Estimates for ideal, clean interfaces

[surrogate r²SCAN+rVV10] R-3m MoB2(10-14) on P63/mmc Co(10-11): work of separation = 4.45 J/m2
[surrogate r²SCAN+rVV10] cubic NaBr (100)/orthorhombic Ba5Sb4 (100): work of separation = 0.35 J/m2
[surrogate r²SCAN+rVV10] Pa-3 PtP2(100) on I-42m Zr3GeO8(001): work of separation = 1.2 J/m2
[surrogate r²SCAN+rVV10] α-Pt2Si (101)/trigonal La2O2Se (0001) (remark: this method failed a lab check: work of separation): work of separation = 1.53 J/m2